Surrogate-model predictions

a NiSi<sub>2</sub>(111) [Fm-3m]/LuTaO<sub>4</sub>(010) [P2/c] stack was studied in ML-estimated r²SCAN+rVV10 (remark: this method failed a lab check: work of separation), where its interfacial work of separation equals 0.6 J m-2.

Within ML-estimated r²SCAN+rVV10, Ni(111)/PtSi(210) (MnP type) (remark: this method has passed no lab check, and failed one on pairs that react) is found to have an interfacial work of separation of 3 J m-2.

a Nb<sub>3</sub>Te(110) [Pm-3n]/Gd<sub>3</sub>NbO<sub>7</sub>(100) [Cmcm] stack was studied in ML-estimated r²SCAN+rVV10 (remark: this method failed a lab check: work of separation), where its interfacial work of separation equals 2.6 J m-2.

P4/nmm InBi(102) on R-3m Sr2NI(10-14) was studied in ML-estimated r²SCAN+rVV10 (remark: this method failed a lab check: work of separation), where its interfacial work of separation equals 0.6 J m-2.

P4/mmm FePt(001) on I4/mmm CaO2(001) was studied in ML-estimated r²SCAN+rVV10 (remark: this method failed a lab check: work of separation), where its interfacial work of separation equals 4.9 J m-2.

Within ML-estimated r²SCAN+rVV10, Pm-3m LaZn(110) on C2/c SrSiO3(11-1) (remark: this method failed a lab check: work of separation) is found to have an interfacial work of separation of 1.1 J m-2.

a TmTl(111) [Pm-3m]/AlB<sub>2</sub>(0001) [P6/mmm] stack was studied in ML-estimated r²SCAN+rVV10, where its interfacial work of separation equals 2.8 J m-2.

Within ML-estimated r²SCAN+rVV10, a Pt<sub>2</sub>Si<sub>3</sub>(10-10) [P6<sub>3</sub>/mmc]/ZnS(10-10) [P6<sub>3</sub>mc] stack (remark: this method failed a lab check: work of separation) is found to have an interfacial work of separation of 1.1 J m-2.

Pm-3n Mo3Ga(110) on P41212 SiO2(100) was studied in ML-estimated r²SCAN+rVV10 (remark: this method failed a lab check: work of separation), where its interfacial work of separation equals 3.1 J m-2.

a ZrB<sub>12</sub>(100) [Fm-3m]/W(100) [Pm-3n] stack was studied in ML-estimated r²SCAN+rVV10, where its interfacial work of separation equals 7.3 J m-2.

Within ML-estimated r²SCAN+rVV10, a Ru<sub>2</sub>Si(010) [Pnma]/Pd(111) [Fm-3m] stack is found to have an interfacial work of separation of 4.4 J m-2.

Within ML-estimated r²SCAN+rVV10, a Li(100) [Im-3m]/ScAlO<sub>3</sub>(100) [Pnma] stack (remark: this method failed a lab check: work of separation) is found to have an interfacial work of separation of 1.4 J m-2.